Machine-learning estimates, not calculations

formula & functional & remark & work of separation [J/m²] \\
\hline
Pm-3m RuAl(110) on F-43m ZnSe(110) & estimated r²SCAN+rVV10 & this method failed a lab check: work of separation & 1.53 \\
R-3c LaCuO3(11-20)/P6/mmm YB2(11-20) & estimated r²SCAN+rVV10 & - & 4.52 \\
Pnnm OsAs2(010)/P6_3/mmc WS2(0001) & estimated r²SCAN+rVV10 & - & 0.45 \\
P63/m Nb3Se4(10-10) on P4/mbm Hf3Si2(110) & estimated r²SCAN+rVV10 & - & 2.45 \\
Cmcm V2B3(010)/Im-3m Fe(110) & estimated r²SCAN+rVV10 & - & 5.06 \\
Fm-3m Ni(111)/I4/mcm Nb5Si3(110) & estimated r²SCAN+rVV10 & - & 4.15 \\
Pm-3m YB6(111)/P-3m1 MgCl2(0001) & estimated r²SCAN+rVV10 & this method failed a lab check: work of separation & 0.21 \\
Pnma PbCl2(100)/Fm-3m AgBr(100) & estimated r²SCAN+rVV10 & - & 0.32 \\
I-42d ZnCN2(110)/P-3m1 CaMg2N2(10-11) & estimated r²SCAN+rVV10 & - & 1 \\
Pm-3m YPd3(111)/Fd-3m ZnGa2O4(111) & estimated r²SCAN+rVV10 & this method failed a lab check: work of separation & 3.04 \\
Pm-3m LaPd3(100)/Fm-3m ThSe(100) & estimated r²SCAN+rVV10 & - & 2.76 \\
I4_1/amd Sn(100)/Pm-3m TiIr3(100) & estimated r²SCAN+rVV10 & - & 3.69 \\
Pm-3m MgAu(100)/P4/mmm TiAl(101) & estimated r²SCAN+rVV10 & - & 2.74 \\
R3m GeTe(11-20) on I-42d ZnGeP2(110) & estimated r²SCAN+rVV10 & - & 0.7 \\
Fm-3m Ir(111) on C2/m In2Ge2O7(110) & estimated r²SCAN+rVV10 & this method failed a lab check: work of separation & 1.56 \\
MnP-structured NiSi(210) with an Os(0001) overlayer & estimated r²SCAN+rVV10 & this method has passed no lab check, and failed one on pairs that react & 4.11 \\